Formula  Space group  Method  Bulk modulus [GPa]
AgScSiTe4  I-4  ML-r²SCAN+rVV10  27
TaRe3  R-3m  ML-DFT (r2SCAN)  335
YTiF7  P2_1  ML-DFT (r2SCAN)  52
TbB6  Pm-3m  ML-DFT (r2SCAN)  180
Zn15MoV16O48  P1  ML-r²SCAN+U  158
Zn2Mo2As3PSe4  Pm  ML-r²SCAN+rVV10  78
PbSb  P6_3/mmc  ML-DFT (r2SCAN)  43
La6In2N  Fm-3m  ML-DFT (r2SCAN)  46
CaIr2P2  I4/mmm  ML-r²SCAN+rVV10  163
PdCu2Ga4  R-3m  ML-DFT (r2SCAN)  109
AlInGa2AgSn  F-43m  ML-DFT (r2SCAN)  61
Ba4NiTeO8  Pmm2  ML-r²SCAN+U  93
K6Ca5H22Rh16  P4/mmm  ML-DFT (r2SCAN)  73
Fe2Ta4O13  I4_1/a  ML-DFT (r2SCAN)  209
Sb2SeBr  R-3m  ML-r²SCAN+rVV10  27
NiW23N48  C2  ML-DFT (r2SCAN)  92
YNiSiN  P4/m  ML-DFT (r2SCAN)  162
Ni27GaSi26  Pm-3m  ML-DFT (r2SCAN)  190
C20H18O  P-1  ML-DFT (r2SCAN)  10
SrLa3Cu2N4  Amm2  ML-DFT (r2SCAN)  105
Sr2HfBi2  Cmc2_1  ML-DFT (LDA)  39
Sc3NSe2  C2/m  ML-DFT (r2SCAN)  109
Cs2La6N2Te7  C2/m  ML-r²SCAN+rVV10  31
Si9B2Pd27C  P21/c  ML-DFT (r2SCAN)  180
CuZnFeTeO6  Ibca  ML-DFT (r2SCAN)  160
Ca2CuSc6  P-3m1  ML-DFT (r2SCAN)  44
BaAg2Ga3  Fmmm  ML-r²SCAN+rVV10  61
La3MgZn5Ag3As8  P1  ML-DFT (r2SCAN)  70
Ca3Sc4Ge4  I-43m  ML-DFT (r2SCAN)  58
GdTh2I3Br2Cl  P4/mmm  ML-r²SCAN+rVV10  27
La2O2Cl  I4/mmm  ML-r²SCAN+rVV10  71
Ba2TiAs3  Cmcm  ML-r²SCAN+rVV10  50